film of R-3c LaCuO3(10-14) on P-421c Pd4Se(100) | ML-r2SCAN+rVV10 | contact potential 1.15 eV
film of I4/mcm ditungsten boride (001) on R-3m SrSn2As2(0001) | ML-r2SCAN+rVV10 | contact potential 1.29 eV